According to ML-r²SCAN+rVV10 with HSE06 band edges, ThCu2P2(0001) (P-3m1) on AgIn5Se8(001) (P-42m) has a valence band offset (ThCu2P2 relative to AgIn5Se8) of 1.3 eV.